| compound | space group | functional | mean interband ε2 from 800 to 2500 nm |
|---|---|---|---|
| Tb2Sn6Pt3Rh | Fddd | ML-r²SCAN | 32 |